These calculated values have been blurred a little, so none is exact

approximate HSE06 predicts that the first-neighbour pair formed by substitutional Ca on the Hf site and substitutional Ta on the Hf site in m-HfO2 (remark: the host may rearrange around Ca_Hf–Ta_Hf(+1); the host may rearrange around Ca_Hf(0)) has a binding energy of the complex formed via Ca_Hf(0) + Ta_Hf(+1) → Ca_Hf–Ta_Hf(+1) of 0.5 eV.
approximate HSE06 predicts that phosphorus substituting for silicon paired with the silicon vacancy in 3C-SiC (remark: P_Si–v_Si can rearrange into a lower defect) has a thermodynamic charge transition level (0/-1) from the valence band of 1.77 eV.
approximate HSE06 gives the Al_B-N_B complex in h-BN [P63/mmc] a transition level for +1/0 relative to the VBM of 2.35 eV.
approximate HSE06 gives Mg substituting for In directly beside an interstitial F atom in cubic In2O3 (remark: Mg_In–F_i(0) can rearrange into a lower defect; Mg_In–F_i can rearrange into a lower defect) a transition level below conduction band (0/-1) of 2.11 eV.